{"compound": "Ta₂In₃PdSc₃", "space_group": "P-62m", "method": "ML-r2SCAN", "interband imaginary permittivity ε″ at 1.25 eV": 30.5}
{"compound": "ZnInLa₆", "space_group": "P4/mmm", "method": "ML-r2SCAN", "interband imaginary permittivity ε″ at 1.25 eV": 43.5}
{"compound": "Co₆FeV₁₁Y₃Si₃B₁₁", "space_group": "I4mm", "method": "ML-r2SCAN", "interband imaginary permittivity ε″ at 1.25 eV": 35.9}
{"compound": "AlPd₂Sc", "space_group": "P6₃/mmc", "method": "ML-r2SCAN", "interband imaginary permittivity ε″ at 1.25 eV": 13.9}
{"compound": "BiSn₃Zn₄SrBa₃", "space_group": "P4mm", "method": "ML-r2SCAN", "interband imaginary permittivity ε″ at 1.25 eV": 13.5}
{"compound": "CuNi₂Mg₄", "space_group": "R-3m", "method": "ML-r2SCAN", "interband imaginary permittivity ε″ at 1.25 eV": 24.1}
{"compound": "HfAg4", "space_group": "I4/m", "method": "ML-r2SCAN", "interband imaginary permittivity ε″ at 1.25 eV": 33.6}
{"compound": "Fe₄GaHf₃", "space_group": "P4/mmm", "method": "ML-r2SCAN", "interband imaginary permittivity ε″ at 1.25 eV": 25.2}
{"compound": "Sn₂AgGa₂Ca₅", "space_group": "P4/mmm", "method": "ML-r2SCAN", "interband imaginary permittivity ε″ at 1.25 eV": 27.3}
{"compound": "Ga₂RhPtCa", "space_group": "P4/nmm", "method": "ML-r2SCAN", "interband imaginary permittivity ε″ at 1.25 eV": 29.4}
{"compound": "IrNiCo₆", "space_group": "P-62m", "method": "ML-r2SCAN", "interband imaginary permittivity ε″ at 1.25 eV": 42.2}
{"compound": "Y₄YbRbTeS₄", "space_group": "Pca2₁", "method": "ML-r2SCAN+rVV10", "interband imaginary permittivity ε″ at 1.25 eV": 12.5}
{"compound": "HgCu₂Li₁₀", "space_group": "P-1", "method": "ML-r2SCAN", "interband imaginary permittivity ε″ at 1.25 eV": 12.1}
{"compound": "Ga₅ZnIr₆", "space_group": "Cmmm", "method": "ML-r2SCAN", "interband imaginary permittivity ε″ at 1.25 eV": 19.1}
{"compound": "Zr₂SbBi", "space_group": "R3m", "method": "ML-r2SCAN", "interband imaginary permittivity ε″ at 1.25 eV": 28.1}
{"compound": "Hf4ZrPd5", "space_group": "P4/mmm", "method": "ML-r2SCAN", "interband imaginary permittivity ε″ at 1.25 eV": 20.2}
{"compound": "Ni₉MnVNb", "space_group": "R3m", "method": "ML-r2SCAN", "interband imaginary permittivity ε″ at 1.25 eV": 53.8}
{"compound": "CuIr₅Ti₆", "space_group": "Immm", "method": "ML-r2SCAN", "interband imaginary permittivity ε″ at 1.25 eV": 30.8}
{"compound": "Y2PtC", "space_group": "P63/mmc", "method": "ML-r2SCAN", "interband imaginary permittivity ε″ at 1.25 eV": 13.0}
{"compound": "SnTc₂Ga₃VNb₁₃", "space_group": "I-4m2", "method": "ML-r2SCAN", "interband imaginary permittivity ε″ at 1.25 eV": 44.5}
{"compound": "Al₈HfPt₃", "space_group": "R3m", "method": "ML-r2SCAN", "interband imaginary permittivity ε″ at 1.25 eV": 20.6}
{"compound": "AuPd₂Y₂", "space_group": "P4/mbm", "method": "ML-r2SCAN", "interband imaginary permittivity ε″ at 1.25 eV": 22.7}
{"compound": "Al₄Co₂Cd", "space_group": "I4/mmm", "method": "ML-r2SCAN", "interband imaginary permittivity ε″ at 1.25 eV": 26.4}
{"compound": "Zr₃Ca", "space_group": "P6₃/mmc", "method": "ML-r2SCAN", "interband imaginary permittivity ε″ at 1.25 eV": 34.0}
{"compound": "Cr₄Se₃", "space_group": "R-3m", "method": "ML-r2SCAN+rVV10", "interband imaginary permittivity ε″ at 1.25 eV": 13.2}
{"compound": "Sn₄Ni₂Co₂In₂La₅", "space_group": "Cmmm", "method": "ML-r2SCAN", "interband imaginary permittivity ε″ at 1.25 eV": 25.8}
{"compound": "CuAg₂Cd₄", "space_group": "R-3m", "method": "ML-r2SCAN", "interband imaginary permittivity ε″ at 1.25 eV": 19.4}
{"compound": "Rh₂Y", "space_group": "P6₃/mmc", "method": "ML-r2SCAN", "interband imaginary permittivity ε″ at 1.25 eV": 47.0}
{"compound": "Rh₄CuPdSr₂", "space_group": "Amm2", "method": "ML-r2SCAN", "interband imaginary permittivity ε″ at 1.25 eV": 35.1}
{"compound": "Sn₂Ni₂Sr₄Ba", "space_group": "I4/mmm", "method": "ML-r2SCAN", "interband imaginary permittivity ε″ at 1.25 eV": 16.2}
{"compound": "Ga₂Al₅Zr₅Mg₂Ca₂", "space_group": "I-4m2", "method": "ML-r2SCAN", "interband imaginary permittivity ε″ at 1.25 eV": 28.1}
{"compound": "Ir₅₁Sc₃Ca₅Ba", "space_group": "R3m", "method": "ML-r2SCAN", "interband imaginary permittivity ε″ at 1.25 eV": 50.4}